1. BeAs2 (I4122), C-on-As substitution, optimal growth conditions for forming the defect: ML-r²SCAN with HSE06 band edges (remark: further charges may be stable) formation energy (EF = Eg/2) 2.73 eV
2. Y2Si2O7 (yttrium disilicate) (Fd-3m), Zr-on-Y substitution, optimal growth conditions for forming the defect: ML-r²SCAN with HSE06 band edges (remark: further charges may be stable) formation energy (EF = Eg/2) -0.36 eV
3. Bi6TeO12 (R-3), N-on-O substitution, optimal growth conditions for forming the defect: ML-r²SCAN+rVV10 with HSE06 band edges (remark: further charges may be stable) formation energy (EF = Eg/2) 3.13 eV
4. BaSrO2 (R-3m), interstitial H: an ML model of the study of a defect (r²SCAN, against HSE06's band edges) (remark: further charges may be stable) defect formation energy E_f (EF at midgap, most favorable chemical potentials) 0.50 eV
5. Sb2Se2S (C2/m), missing Se atom, optimal growth conditions for forming the defect: ML-r²SCAN+rVV10 with HSE06 band edges (remark: further charges may be stable) formation energy (EF = Eg/2) 0.86 eV
6. Ba3P2 (barium phosphide) (I-42d), Ge-on-P substitution: an ML model of the study of a defect (r²SCAN+rVV10, against HSE06's band edges) (remark: further charges may be stable) defect formation energy E_f (EF at midgap, most favorable chemical potentials) 0.77 eV
7. AgCuHgGeTe4 (I-4), interstitial As: an ML model of the study of a defect (r²SCAN, against HSE06's band edges) (remark: further charges may be stable) defect formation energy E_f (EF at midgap, most favorable chemical potentials) 1.88 eV
8. stannite-type CuZn2InSe4, Ag-on-Zn substitution, optimal growth conditions for forming the defect: ML-r²SCAN with HSE06 band edges (remark: further charges may be stable) formation energy (EF = Eg/2) 0.31 eV
9. Sr2Zn2O2SeS (P3m1), Cl on S's site, in the growth that favours it most: ML-r²SCAN with HSE06 band edges (remark: further charges may be stable) formation energy (EF = Eg/2) 0.34 eV
10. Ag2TeS (P21), O-on-Te substitution, optimal growth conditions for forming the defect: ML-r²SCAN+rVV10 with HSE06 band edges (remark: further charges may be stable) formation energy (EF = Eg/2) 1.44 eV
11. Zn2TeS (Cm), Te self-interstitial, optimal growth conditions for forming the defect: ML-r²SCAN with HSE06 band edges (remark: further charges may be stable) formation energy (EF = Eg/2) 2.83 eV
12. rocksaline MgMoN2, Al-on-Mg substitution, optimal growth conditions for forming the defect: ML-r²SCAN with HSE06 band edges (remark: further charges may be stable) formation energy (EF = Eg/2) 0.92 eV
13. MnCrSe2 (C2/m), N-on-Se substitution: an ML model of the study of a defect (r²SCAN+rVV10, against HSE06's band edges) (remark: further charges may be stable) defect formation energy E_f (EF at midgap, most favorable chemical potentials) 1.80 eV
14. Hf3O3N2 (Cmcm), Cr-on-Hf substitution: an ML model of the study of a defect (r²SCAN, against HSE06's band edges, with one trapped carrier's self-interaction removed) (remark: further charges may be stable) defect formation energy E_f (EF at midgap, most favorable chemical potentials) 2.32 eV
15. K3CuP2S7 (P21/c), interstitial P, in the growth that favours it most: ML-r²SCAN+rVV10 with HSE06 band edges (remark: further charges may be stable) formation energy (EF = Eg/2) 2.38 eV
16. CsBaNbS4 (P63mc), missing Nb atom, optimal growth conditions for forming the defect: ML-r²SCAN with HSE06 band edges (remark: further charges may be stable) formation energy (EF = Eg/2) 1.70 eV